ML estimates for materials that may not exist (not simulated directly).

We ran ML-r2SCAN on B2 Mn2 Sc1 (I4/mmm) and found that its ω_p is 3.65 eV.

When MgPd2Sb (P63/mmc) is calculated with ML-r2SCAN, the ω_p is 5.41 eV.

We ran ML-r2SCAN on Hf2 N3 Ta1 (P6_3/mmc) and found that its ω_p is 2.64 eV.

We ran ML-r2SCAN on Ca3 Ni2 Zn9 (Immm) and found that its ω_p is 4.37 eV.

We ran ML-r2SCAN on Co2 Hf1 Si7 Ta2 (C2/m) and found that its ω_p is 2.79 eV.

We ran ML-r2SCAN on Au3 Li5 (I4/mcm) and found that its ω_p is 4.63 eV.

When Cu1 Fe6 Ge4 (R-3m) is calculated with ML-r2SCAN, the ω_p is 2.25 eV.

We ran ML-r²SCAN+rVV10, from the Fermi surface on Ta5Ga8Mo5S12 (P1) and found that its mean plasma energy ħω_p is 1.68 eV.

When Ca2Pt3GaSn4 (P-4m2) is calculated with ML-r2SCAN, the ω_p is 4.96 eV.

We ran ML-r2SCAN on Co3 In3 Mo6 Ni2 Rh4 Y3 (P1) and found that its ω_p is 1.92 eV.

We ran ML-r2SCAN on Ca1 Ga2 Sr2 (P4/mbm) and found that its ω_p is 2.73 eV.

When Si6 Ti2 V1 (C222) is calculated with ML-r2SCAN, the ω_p is 3.89 eV.

When Au1 Ru1 Sc1 Zr1 (P4mm) is calculated with ML-r2SCAN, the ω_p is 4.48 eV.

We ran ML-r2SCAN on Na2 Rh1 Si1 Sn2 Zr3 (R3m) and found that its ω_p is 1.82 eV.

When Ag6 Dy1 Sc4 Zr1 (P4/mmm) is calculated with ML-r2SCAN, the ω_p is 4.27 eV.

When Bi5Se8 (F-43m) is calculated with ML-r²SCAN+rVV10, the ω_p is 1.12 eV.

When Al1 In6 Rh6 Ti1 Zr4 (Cmmm) is calculated with ML-r2SCAN, the ω_p is 2.71 eV.

We ran ML-r2SCAN on Cu1 Pt14 Te1 (Amm2) and found that its ω_p is 3.49 eV.

When Hf1 Pd1 Zn1 Zr1 (Amm2) is calculated with ML-r2SCAN, the ω_p is 3.30 eV.

We ran ML-r²SCAN+rVV10 on RbTe2Sb2 (C2/m) and found that its ω_p is 1.44 eV.

When Cr4 Mo1 Sc1 (F-43m) is calculated with ML-r2SCAN, the ω_p is 4.27 eV.

When Ba3 Ge2 S6 (I4/mmm) is calculated with ML-r²SCAN+rVV10, the ω_p is 2.42 eV.

We ran ML-r2SCAN on As2 N1 Sr4 (I4/mmm) and found that its ω_p is 2.05 eV.

When Sc1 Se2 Sr2 (P4/mbm) is calculated with ML-r2SCAN, the ω_p is 1.48 eV.